- NdSeF [R-3m]: ML-r2SCAN meta-GGA Poisson ratio 0.29